Surrogate-model predictions

orthorhombic Pd2B(010) on top of hexagonal ZnO(11-20) by estimated r2SCAN+rVV10 (remark: this method failed a lab check: work of separation) => separation work 1.3 J/m^2
hexagonal MoC(10-11) on top of hexagonal Ta3AlC2(0001) by estimated r2SCAN+rVV10 => separation work 5.2 J/m^2
rhombohedral PdCoO2(01-12) on top of tetragonal GeO2(100) by estimated r2SCAN+rVV10 (remark: this method failed a lab check: work of separation) => separation work 1.3 J/m^2
face-centered cubic Au(111) on top of trigonal Sc2C(0001) by estimated r2SCAN+rVV10 => separation work 3.5 J/m^2
Hf(0001) on MoC(10−11) (tungsten carbide structure) by estimated r2SCAN+rVV10 (remark: this method has passed no lab check, and failed one on pairs that react) => ideal work of separation (W_sep) 4.6 J/m^2
P63/mcm Ti5Si3(0001) on P63/mmc Dy(0001) by estimated r2SCAN+rVV10 => separation work 3 J/m^2
tetragonal BaZrN2(001) on top of cubic CoAl2O4(100) by estimated r2SCAN+rVV10 => separation work 1.9 J/m^2
orthorhombic V2C(010) on top of hexagonal Cd(0001) by estimated r2SCAN+rVV10 => separation work 2 J/m^2
layered hexagonal MgMoN2(10-10) on top of hexagonal ZnO(11-20) by estimated r2SCAN+rVV10 => separation work 1.1 J/m^2
α-Al(110) on top of cubic TiPtGe(110) by estimated r2SCAN+rVV10 (remark: this method failed a lab check: work of separation) => separation work 2.5 J/m^2
orthorhombic YGe(001) on top of CaCu5-type ThIr5(10-10) by estimated r2SCAN+rVV10 => separation work 3.9 J/m^2
P63/mmc Ti(10-10) on Fm-3m SnF3(110) by estimated r2SCAN+rVV10 (remark: this method failed a lab check: work of separation) => separation work 3.8 J/m^2
hexagonal NbSe2(0001) on top of cubic CsBr(110) by estimated r2SCAN+rVV10 (remark: this method failed a lab check: work of separation) => separation work 0.3 J/m^2
L12 ScRh3(100) on top of high-temperature BaSiO3(001) by estimated r2SCAN+rVV10 (remark: this method failed a lab check: work of separation) => separation work 1 J/m^2
monoclinic ZnV2O6(001) on top of rhombohedral Al2O3(0001) by estimated r2SCAN+rVV10 => separation work 1.2 J/m^2
t-HfO2(100) on top of rhombohedral Ge4As2Te7(0001) by estimated r2SCAN+rVV10 => separation work 0.5 J/m^2
Nb(110) on top of wurtzite-structured GaN(11−20) by estimated r2SCAN+rVV10 (remark: this method failed its lab check) => ideal work of separation (W_sep) 3 J/m^2
orthorhombic perovskite BaPbO3(110) on top of t-HfO2(101) by estimated r2SCAN+rVV10 => separation work 1.5 J/m^2
F-43m GaN(110) on R-3c Ga2O3(0001) by estimated r2SCAN+rVV10 => separation work 1.8 J/m^2
orthorhombic IrSi(101) on top of cubic Rb2Se(110) by estimated r2SCAN+rVV10 (remark: this method failed a lab check: work of separation) => separation work 0.9 J/m^2
Sb(0001) on top of MnP-structured PtSi(011) by estimated r2SCAN+rVV10 (remark: this method has passed no lab check, and failed one on pairs that react) => ideal work of separation (W_sep) 0.9 J/m^2
α-B6O(01-12) on top of TiO2(112) (I41/amd) by estimated r2SCAN+rVV10 => separation work 2.4 J/m^2
rhombohedral RbErS2(0001) on top of cubic BAs(111)B by estimated r2SCAN+rVV10 => separation work 0.4 J/m^2
Pb(001) on top of FeB-structured HfSi(210) by estimated r2SCAN+rVV10 (remark: this method has passed no lab check, and failed one on pairs that react) => ideal work of separation (W_sep) 1.3 J/m^2